Within ML-r2SCAN+U+rVV10 and HSE06, F6 In1 Sb1 Ti1 (space group C2, No. 5) is found to have a max. thickness-mode k² of 11.60 %.